ML-DFT-r2SCAN predicts that Pu and Y on each other's sites in hexagonal YPu₂ in P6₃/mmc (charge: 0) has a total energy change on exchanging the positions of two nearby atoms of 0.55 eV.
ML-DFT-r2SCAN gives Bi and Sb on each other's sites in rhombohedral Bi₂Sb₂Te₃ in R3̄m (charge: 0) a total energy change on exchanging the positions of two nearby atoms of -0.01 eV.
ML-DFT-r2SCAN predicts that In and Mg on each other's sites in cubic La₂MgIn in Fm3̄m (charge: 0) has a total energy change on exchanging the positions of two nearby atoms of 0.09 eV.
ML-DFT-r2SCAN gives Ba and Ti on each other's sites in BaTiO3 in Pm-3m (charge: 0) a total energy change on exchanging the positions of two nearby atoms of 8.07 eV.
ML-DFT-r2SCAN predicts that Sr and Ca on each other's sites in monoclinic Sr₃Ca₂Si₂N₆ in C2/c (charge: 0) has a total energy change on exchanging the positions of two nearby atoms of 0.49 eV.
ML-DFT-r2SCAN gives C and Mn on each other's sites in monoclinic C₁₈H₆Mn₃O₁₂ in P2₁/c (charge: 0) a total energy change on exchanging the positions of two nearby atoms of 3.47 eV.
ML-DFT-r2SCAN predicts that Al and Zn on each other's sites in triclinic ZnFeAlO₄ in P1̄ (charge: 0) has a total energy change on exchanging the positions of two nearby atoms of 0.25 eV.
ML-DFT-r2SCAN gives Al and Si on each other's sites in orthorhombic Sr₃AlCoSiGe in Immm (charge: 0) a total energy change on exchanging the positions of two nearby atoms of 0.50 eV.
ML-DFT-r2SCAN predicts that Ca and Mg on each other's sites in tetragonal CaMgGe in P4/nmm (charge: 0) has a total energy change on exchanging the positions of two nearby atoms of 1.83 eV.
ML-DFT-r2SCAN predicts that Al and Ge on each other's sites in cubic Li₄Al₃Ge₃O₁₂F in P4̄3n (charge: 0) has a total energy change on exchanging the positions of two nearby atoms of 0.90 eV.
ML-DFT-r2SCAN predicts that Sn and Sb on each other's sites in Ti5SnSb3 in P63/mcm (charge: 0) has a total energy change on exchanging the positions of two nearby atoms of 0.63 eV.
ML-r²SCAN+rVV10 gives Hf and Mo on each other's sites in HfMoO4 in P21/c (charge: 0) a total energy change on exchanging the positions of two nearby atoms of 0.15 eV.
ML-r²SCAN+rVV10 gives Fe and Sr on each other's sites in monoclinic Sr₃Fe₂As₄ in C2/c (charge: 0) a total energy change on exchanging the positions of two nearby atoms of 3.31 eV.
ML-DFT-r2SCAN predicts that N and Y on each other's sites in Y7Zr8N16 in R-3m (charge: 0) has a total energy change on exchanging the positions of two nearby atoms of 9.75 eV.
ML-DFT-r2SCAN gives C and Zn on each other's sites in rhombohedral Zn₅CN₂ in R3̄m (charge: 0) a total energy change on exchanging the positions of two nearby atoms of 2.93 eV.
ML-DFT-r2SCAN gives Co and Ge on each other's sites in tetragonal Ca₂CoGe₃B₄ in P4̄m2 (charge: 0) a total energy change on exchanging the positions of two nearby atoms of 1.15 eV.